Estimated by a model fitted to DFT

| compound | functional | remark | work of separation [J/m²] |
|---|---|---|---|
| TbZn(100) (Pm-3m) on top of Lu(0001) (P63/mmc) | ML-r2SCAN+rVV10 | - | 2.67 |
| Co2Si(100) (Pnma) on top of Tl(10-10) (P63/mmc) | ML-r2SCAN+rVV10 | - | 2.25 |
| TiSe2(0001) (P-3m1) on top of CaSnF6(01-12) (R-3) | ML-r2SCAN+rVV10 | this method failed a lab check: work of separation | 0.12 |
| C2/c ZrMo2O8(001) on F-43m YNiSb(110) | ML-r2SCAN+rVV10 | - | 1.61 |